Estimates, from a fitted model

Table. ML-estimated band gap [eV].
LiAlSi<sub>1.7</sub>Ge<sub>0.3</sub>O<sub>6</sub> = 7.61
GeAu7S5I = 1.56
Bi<sub>1.04</sub>Sb<sub>0.96</sub>Se<sub>2.73</sub>S<sub>0.27</sub> = 0.85
RbLi3Tb2Se5 = 2.24
NaIn3P2Se2 = 1.74
La3CuSnSe7 = 1.76
SrMg<sub>0.8</sub>Cd<sub>0.2</sub>GeS<sub>4</sub> = 3.17
AgAlSiS<sub>4</sub> = 3.63
SnZr<sub>0.39</sub>Ti<sub>0.61</sub>Se<sub>3</sub> = 0.71
KAl<sub>1.3</sub>Te<sub>0.7</sub>O<sub>6</sub> = 4.11
Cs<sub>2</sub>Si<sub>3</sub>(SbS<sub>5</sub>)<sub>2</sub> = 2.73
Cs<sub>4</sub>Zn<sub>2</sub>Sb<sub>2</sub>Se<sub>6.86</sub>S<sub>0.14</sub> = 2.14
MnCr<sub>2</sub>Te<sub>4</sub> = 0.41
ZnYO3 = 3.93
K<sub>4</sub>Nb<sub>2</sub>O<sub>11</sub> = 3.82
CaSrZnWO<sub>6</sub> = 3.58
SrZr<sub>0.38</sub>Ti<sub>0.62</sub>O<sub>3</sub> (space group Pm-3m, no. 221) = 3.32
TiSO<sub>4</sub> = 3.01
Pb<sub>2</sub>As<sub>4</sub>Se<sub>11</sub> = 1.33
Tb(CuS)<sub>3</sub> = 1.64
O<sub>0.5</sub>Br<sub>0.5</sub> = 3.40
KVZnO<sub>4</sub> = 3.43
Ba<sub>4</sub>AlAgSe<sub>6</sub> = 2.65
CsScS<sub>2</sub> = 3.18
KSc(SO<sub>3</sub>)<sub>2</sub> = 5.55
Rb<sub>2</sub>GeSe<sub>1.55</sub>Te<sub>1.45</sub> = 1.55
La<sub>3</sub>Te(ClO<sub>2</sub>)<sub>3</sub> = 3.98
NaNdSe<sub>2</sub> = 2.84
BaSrAl<sub>4</sub>O<sub>8</sub> = 6.43
Ca<sub>2.76</sub>Cd<sub>0.24</sub>NaSn<sub>2</sub>O<sub>6</sub> = 3.12
NaMgBr3 = 6.05
Li1.8Cs0.2Ta4Se4O19 = 4.23